Estimates from a network trained on simulations:

According to ML-r²SCAN with HSE06 band edges, a Sc3Si5/CdSe(10-10) Schottky contact (remark: this method failed a lab check) has a ΦBn of -0.31 eV.
At the ML-DFT-HSE06 level, Si on As's site in MgAs4 (space group P41212) (remark: further charges may be stable) shows a charge-state transition level (0/−) referenced to the VBM of 0.24 eV.
According to ML-r²SCAN+U, VSnMgCuO6 (space group P-1) (at 300 K) has an isotopically pure κph of 3.02 W/m-K.
At the ML-r²SCAN+rVV10 level, amorphous YH (atomic ratio Y:H = 70:30, 1.469 g/cc) (remark: a learned potential made the glass) shows an E_form of -0.34 eV/atom.
At the ML-DFT-r2SCAN level, Ta3Al5Fe6Cu9Ir2 (space group P31m) shows a free-carrier plasma frequency of 2.18 eV.
At the ML-DFT-r2SCAN level, the (331) surface of Al5ZnPt3 (space group F-43m) shows a work function φ of 4.39 eV.
According to ML-r²SCAN+rVV10, CoAl(110) on a C-terminated W2C(110) substrate (remark: this method failed a lab check) has a W_sep of 3.30 J/m².
At the ML-DFT-r2SCAN level, crystalline Ti3ZrN4 on amorphous HfSiO4 (remark: a learned potential made the glass; this method failed a lab check) shows an eWF of 3.84 eV.
According to ML-r²SCAN+rVV10, Pt3Sn(111) on YTaO4(−111) (M′-fergusonite structure) (remark: this method failed a lab check) has a W_sep of 0.86 J/m².
At the ML-r²SCAN+rVV10 level, Ga2AsS4 (space group P-3m1) shows a B0 of 35.7 GPa.
At the ML-DFT-r2SCAN level, the (001) surface of CsGa3 (space group I-4m2) shows a surface formation energy of 0.50 J/m².
At the ML-DFT-r2SCAN level, a Mg2La/CdZnTe2(110) Schottky contact shows an interfacial energy of -1.24 J/m².